Provenance: each value below was estimated by a machine-learned model emulating the named method, and none was calculated or measured. Some random noise has been added.

For the nearest-neighbour configuration of Mg substituting for Si and an extra B atom between lattice sites in zircon, ZrSiO4, the neutral complex binding energy expected from ML-estimated HSE06 is 7.9 eV.
The neutral-state binding energy for BAs with an empty B lattice site sitting right next to Ge occupying one B site, according to ML-estimated HSE06, is 1.2 eV.
Within ML-estimated HSE06, the incremental interstitial binding energy for the defect in silicon made by adding interstitial Ti to a single Ga2V defect (remark: all defects neutral) comes to 2.0 eV.
With exchange and correlation described by ML-estimated r2SCAN, the interfacial dopant segregation energy for the B-on-Si substitution located at the SiGe(001)/Os boundary (remark: an idealized interface) is -0.55 eV.
We consider substitutional Cr on the Ge site in the first coordination shell of the Hf_i defect in germanium, for which the ML-estimated HSE06 binding energy (drop in energy from two distant neutral defects to one neutral pair) is 2.3 eV.
Here the dopant segregation energy for the BeAu/Si(001) interface with the Ge_Si substitutional defect (remark: an idealized interface) is given by ML-estimated r2SCAN as 0.1 eV.
The defect-pair binding energy (all species neutral, positive for attraction) that ML-estimated HSE06 assigns to a single O interstitial and Au at an interstitial site in adjacent positions in the bulk 2H-MoS2 lattice is 0.6 eV.
Applied to the Ce(111)/MoB(110) (α-MoB structure) interface after the addition of a sheet density of 9.4e14 F atoms per cm² (remark: this method has passed no lab check, and failed one on pairs that react), ML-estimated r2SCAN+rVV10 gives the impurity-modified work of separation as 2.6 J/m².
The relaxed separation work obtained with ML-estimated r2SCAN for Ni(111) on ZrO2(101) (tetragonal zirconia structure) with 13.2 atoms/nm² of H where the two meet (remark: not checked against measurements) is 0.3 J/m2.
For the C3ZnV complex in germanium, the total association energy (energy released when the vacancy and all dopants come together, all species neutral) expected from ML-estimated HSE06 is 1.4 eV.
Note on the In-on-Si substitution at the boundary between SiGe(001) and a film of Rh2Ge (Co2Si type) (remark: an idealized interface): dopant segregation energy with ML-estimated r2SCAN is about -1.35 eV.
The ML-estimated r2SCAN number for the energy of segregation (dopant at the optimal interface site minus dopant in the semiconductor) of interstitial Cl at the interface that Si(111) forms with Y (hcp) (remark: an idealized interface) is about -5.6 eV.
